Estimates, from a fitted model

compound | ML-estimated enthalpy of formation [eV/atom]
ZnRb3Br5: -1.8
Pb2GeO4: -1.5
B3Zr4: -0.72
GaTiCu2: -0.29
TeCl2: -0.51
Hf0.2Mg0.8N: -1.2
BaNi(CO3)2 (space group R-3c): -2.0
KCs2Hg2Cl7: -1.6